Surrogate-model predictions

We ran ML-HSE06 on the complex formed by Ti-site Al and Ti-site Zr (AlTi–ZrTi) in rutile TiO2 and found that its binding energy (positive if they attract) (Fermi level at mid-gap) is -0.05 eV.
When the complex formed by O-site F and Ga-site La (FO–LaGa) in β-Ga2O3 is calculated with surrogate HSE06, the binding energy (positive if they attract) (F_O(+1) + La_Ga(0) → F_O–La_Ga(+1)) is 0.25 eV.
We ran ML-estimated HSE06 on the complex formed by In-site Al and In-site Zn (AlIn–ZnIn) in zinc blende InP (No. 216) and found that its binding energy (positive if they attract) (between neutral defects) is -0.03 eV.
When the complex formed by O-site F and Sn-site Ta (FO–TaSn) in α-SnO is calculated with estimated HSE06, the binding energy (positive if they attract) (between neutral defects) is -0.3 eV.
When the complex formed by F-site N and a vacancy on the F sublattice (NF–VF) in fluorite CaF2 is calculated with estimated HSE06, the binding energy (positive if they attract) (N_F(+2) + v_F(+1) → N_F–v_F(+3)) is -0.6 eV.
When the complex formed by O-site C and interstitial Li (C_{O}–Li_{i}) in cubic Sc2O3 (No. 206) is calculated with ML-HSE06, the binding energy (positive if they attract) (C_O(0) + Li_i(+1) → C_O–Li_i(+1)) is 0.41 eV.
We ran ML-predicted HSE06 on the complex formed by C-site Be and Si-site Mg (BeC–MgSi) in 4H-SiC and found that its binding energy (positive if they attract) (between neutral defects) is 2.06 eV.
When the complex formed by Sn on a lattice site and interstitial F (Sn_{Ge}–F_{i}) in Ge-I is calculated with ML-predicted HSE06, the binding energy (positive if they attract) (Fermi level at the conduction band's bottom) is -0.01 eV.
When the complex formed by Ga-site Si and interstitial vanadium in zinc blende GaAs is calculated with ML-predicted HSE06, the binding energy (positive if they attract) (Si_Ga(+1) + vanadium_i(+1) → Si_Ga–vanadium_i(+2)) is -0.21 eV.
When the complex formed by Cu-site In and Cu-site Mg (InCu–MgCu) in cuprite Cu2O is calculated with estimated HSE06, the binding energy (positive if they attract) (Fermi level at the conduction band's bottom) is -0.41 eV.
We ran surrogate HSE06 on the complex formed by Si-site Sc and interstitial N (Sc_{Si}–N_{i}) in zircon (ZrSiO4) and found that its binding energy (positive if they attract) (Fermi level at mid-gap) is 0.29 eV.
When the complex formed by Zr-site In and Zr-site La (InZr–LaZr) in baddeleyite (ZrO2) is calculated with ML-predicted HSE06, the binding energy (positive if they attract) (In_Zr(0) + La_Zr(0) → In_Zr–La_Zr(0)) is 1.27 eV.
When the complex formed by W-site Nb and W-site Y (NbW–YW) in tungstenite (WS2) (No. 194) is calculated with estimated HSE06, the binding energy (positive if they attract) (Nb_W(-1) + Y_W(0) + h⁺ → Nb_W–Y_W(0)) is 0.3 eV.
We ran estimated HSE06 on the complex formed by P on a lattice site and interstitial Na (P_{C}–Na_{i}) in cubic diamond (C) and found that its binding energy (positive if they attract) (P_C(0) + Na_i(+1) → P_C–Na_i(+1)) is 0.2 eV.
We ran ML-estimated HSE06 on the complex formed by Ce-site Ba and interstitial Ni (Ba_{Ce}–Ni_{i}) in ceria (CeO2) (No. 225) and found that its binding energy (positive if they attract) (Ba_Ce(-2) + Ni_i(+2) → Ba_Ce–Ni_i(0)) is 0.97 eV.
When the complex formed by Be-site Fe and Be-site Li (FeBe–LiBe) in wurtzite BeO (No. 186) is calculated with surrogate HSE06, the binding energy (positive if they attract) (Fermi level at the valence band's top) is 0.4 eV.
We ran surrogate HSE06 on the complex formed by Hf-site Fe and interstitial H (Fe_{Hf}–H_{i}) in HfZrO4 (No. 7) (an ordered alloy) and found that its binding energy (positive if they attract) (Fe_Hf(+1) + H_i(+1) → Fe_Hf–H_i(+2)) is 0.04 eV.
We ran estimated HSE06 on Cu on In's site next to interstitial Mn in bixbyite In2O3 (Ia-3) and found that its binding energy (positive if they attract) (Cu_In(-2) + Mn_i(+2) → Cu_In–Mn_i(0)) is 2.74 eV.
When Al on Sr's site next to Si on Ti's site in tetragonal SrTiO3 (I4/mcm) is calculated with ML-estimated HSE06, the binding energy (positive if they attract) (Al_Sr(+1) + Si_Ti(0) → Al_Sr–Si_Ti(+1)) is 0.01 eV.
We ran ML-predicted HSE06 on the complex formed by Ag on a lattice site and Te on a lattice site (AgSi–TeSi) in c-Si and found that its binding energy (positive if they attract) (Ag_Si(0) + Te_Si(+2) → Ag_Si–Te_Si(+2)) is 0.98 eV.
We ran estimated HSE06 on the complex formed by Sn-site In and Sn-site In (InSn–InSn) in rutile SnO2 (No. 136) and found that its binding energy (positive if they attract) (In_Sn(0) + In_Sn(+1) → In_Sn–In_Sn(+1)) is 0.6 eV.
We ran surrogate HSE06 on the complex formed by Si-site Y and interstitial Cr (Y_{Si}–Cr_{i}) in quartz (SiO2) (No. 154) and found that its binding energy (positive if they attract) (Y_Si(-1) + Cr_i(0) → Y_Si–Cr_i(-1)) is 0.66 eV.
When the complex formed by Si-site Sr and interstitial Cl (Sr_{Si}–Cl_{i}) in sinoite (Si2N2O) is calculated with ML-estimated HSE06, the binding energy (positive if they attract) (Sr_Si(+1) + Cl_i(+1) → Sr_Si–Cl_i(+2)) is 1.01 eV.
We ran ML-predicted HSE06 on the complex formed by Hf-site As and Hf-site Mg (AsHf–MgHf) in m-HfO2 and found that its binding energy (positive if they attract) (As_Hf(-1) + Mg_Hf(-2) → As_Hf–Mg_Hf(-3)) is -0.05 eV.